formula; symmetry; functional; bulk modulus [GPa]
LaSn4Ir4; I41md; ML-r²SCAN; 143
Be30SnSe21S11; Cm; ML-r2SCAN+rVV10; 83